Surrogate-model predictions

crystal	method	remark	result
C2/c Cu6Sn5(100) grown on I41/amd CaCrO4(101)	estimated r2SCAN+rVV10	this method failed a lab check: work of separation	work of separation (WoS) 0.82 J/m²
I41md NbP(101) grown on P42/mnm RuO2(100)	estimated r2SCAN+rVV10	-	work of separation (WoS) 3.76 J/m²
Fm-3m BaS(100) grown on Fm-3m Li2Te(110)	estimated r2SCAN+rVV10	-	work of separation (WoS) 0.58 J/m²
Fm-3m Cu(110) grown on Fd-3m La2Hf2O7(110)	estimated r2SCAN+rVV10	this method failed a lab check: work of separation	work of separation (WoS) 0.89 J/m²
P42/mnm CrO2(101) on Fm-3m Be2C(111)	estimated r2SCAN+rVV10	this method failed a lab check: work of separation	work of separation (WoS) 2.53 J/m²
Cmcm NiB(010) grown on Fd-3m Ti2C(100)	estimated r2SCAN+rVV10	-	work of separation (WoS) 4.49 J/m²
Im-3m Li(111) grown on R-3m KSmS2(10-14)	estimated r2SCAN+rVV10	this method failed a lab check: work of separation	work of separation (WoS) 0.86 J/m²
TaB(101) (CrB structure)–Ce(001) interface	estimated r2SCAN+rVV10	this method has passed no lab check, and failed one on pairs that react	interfacial cleavage energy 3.4 J/m²
Pm-3m YZn(100) grown on Pnma TiSi(210)	estimated r2SCAN+rVV10	-	work of separation (WoS) 2.58 J/m²
P4/mbm RbAlF4(100) grown on Pnma Ca2Sn(100)	estimated r2SCAN+rVV10	-	work of separation (WoS) 0.69 J/m²
Fm-3m Al(111) grown on P-6m2 TaN(10-10)	estimated r2SCAN+rVV10	-	work of separation (WoS) 1.87 J/m²
ZrO2(001) (baddeleyite structure)–Ce(001) interface	estimated r2SCAN+rVV10	this method failed a lab check: a work of adhesion's change between two substrates	interfacial cleavage energy 2.09 J/m²
I41/amd MoB(001) grown on F-43m AlP(100)	estimated r2SCAN+rVV10	this method failed a lab check: work of separation	work of separation (WoS) 2.5 J/m²
P213 RuSi(100) grown on R-3m CuGaO2(01-12)	estimated r2SCAN+rVV10	-	work of separation (WoS) 1.41 J/m²
Fm-3m ZrB12(100) grown on Fm-3m ScS(100)	estimated r2SCAN+rVV10	-	work of separation (WoS) 2.44 J/m²
Cmcm CrB(111) on I-42d CuPN2(101)	estimated r2SCAN+rVV10	this method failed a lab check: work of separation	work of separation (WoS) 2.41 J/m²